# ML estimates for real and hypothetical materials (not simulated directly)

- MnWN₂ in #194, (202̄1) surface plane: ML-r2SCAN meta-GGA ionization potential 4.1 eV
- Pt₂SiP₆ in #14, (111̄) surface plane: ML-r²SCAN+rVV10 ionization potential 5.4 eV